Estimated by a model fitted to DFT

ML-predicted r2SCAN+rVV10 run on I4̄2m Zr₃GeO₈(101)/Pnma K₂SO₄(001) interface finished: work of separation = 0.87 J/m²
ML-predicted r2SCAN+rVV10 run on Fm-3m ZrB12(111) on Pm-3m PrHg(111) finished: work of separation = 3.45 J/m²
ML-predicted r2SCAN+rVV10 run on I4₁md TaP(001)/R3̄c PrAlO₃(011̄2) interface (remark: this method failed a lab check: work of separation) finished: work of separation = 1.9 J/m²
ML-predicted r2SCAN+rVV10 run on Pm3̄m ThRh₃(100)/Cmcm LaRh(010) interface finished: work of separation = 3.6 J/m²
ML-predicted r2SCAN+rVV10 run on I4/mcm Nb₅Ge₃(110)/I4̄ Ti₃Ge(110) interface finished: work of separation = 4.05 J/m²
ML-predicted r2SCAN+rVV10 run on Fm3̄m NbN(100)/Pm3̄m LaMg(100) interface finished: work of separation = 1.84 J/m²
ML-predicted r2SCAN+rVV10 run on P42/mnm IrO2(100) on P42/mnm MgF2(100) (remark: this method failed a lab check: work of separation) finished: work of separation = 2.67 J/m²
ML-predicted r2SCAN+rVV10 run on Os(0001)/TiC(110) interface (remark: this method has passed no lab check, and failed one on pairs that react) finished: work of separation = 5.41 J/m²
ML-predicted r2SCAN+rVV10 run on P2₁3 CoSi(110)/P3₁21 Te(101̄0) interface (remark: this method failed a lab check: work of separation) finished: work of separation = 1.22 J/m²
ML-predicted r2SCAN+rVV10 run on P6₃mc CuI(101̄0)/Pnma BaBr₂(100) interface finished: work of separation = 0.22 J/m²
ML-predicted r2SCAN+rVV10 run on P6̄m2 WC(101̄1)/Fm3̄m Li₂Se(111) interface (remark: this method failed a lab check: work of separation) finished: work of separation = 1.34 J/m²
ML-predicted r2SCAN+rVV10 run on R3̄m B(101̄1)/P3̄m1 CaMg₂As₂(0001) interface finished: work of separation = 1.61 J/m²
ML-predicted r2SCAN+rVV10 run on Pm-3m Cu3Au(111) on Pm-3m YMg(100) finished: work of separation = 2.82 J/m²
ML-predicted r2SCAN+rVV10 run on Pnma Pt2Ge3(100) on Fm-3m ZrO2(111) (remark: this method failed a lab check: work of separation) finished: work of separation = 0.97 J/m²
ML-predicted r2SCAN+rVV10 run on P-6m2 MoP(10-11) on Fm-3m Co2FeSi(111) finished: work of separation = 4.48 J/m²
ML-predicted r2SCAN+rVV10 run on Pnma NiSi(001)/I4₁/a BaAu₂O₄(100) interface (remark: this method failed a lab check: work of separation) finished: work of separation = 3.55 J/m²
ML-predicted r2SCAN+rVV10 run on P4/nmm HfSiS(001)/Pnma HfSi(110) interface finished: work of separation = 0.97 J/m²
ML-predicted r2SCAN+rVV10 run on P4/mmm FeNi(100)/P6̄m2 LiPd(101̄1) interface finished: work of separation = 2.92 J/m²
ML-predicted r2SCAN+rVV10 run on Pnnm CuSe₂(010)/P6̄m2 WN(101̄2) interface finished: work of separation = 3.4 J/m²
ML-predicted r2SCAN+rVV10 run on Im3̄m Li(100)/R3̄m RbHoS₂(0001) interface (remark: this method failed a lab check: work of separation) finished: work of separation = 0.21 J/m²
ML-predicted r2SCAN+rVV10 run on I4/m Zr₅Te₄(110)/P4₂/mnm RuO₂(110) interface finished: work of separation = 2.41 J/m²
ML-predicted r2SCAN+rVV10 run on Ni(111)/Ni₂B(101) interface (remark: this method has passed no lab check, and failed one on pairs that react) finished: work of separation = 4.22 J/m²
ML-predicted r2SCAN+rVV10 run on P2₁3 FeSi(100)/I4̄2d AgGaSe₂(101) interface finished: work of separation = 1.43 J/m²
ML-predicted r2SCAN+rVV10 run on Pa3̄ RuTe₂(110)/Pm3̄m Sr₃BiN(110) interface finished: work of separation = 1.04 J/m²